Approximate values from a learned model for real and hypothetical materials (not calculations):

When tetragonal Ni9Hf2Si (#123) is calculated with ML-DFT (r2SCAN), the formation enthalpy is -0.46 eV/atom.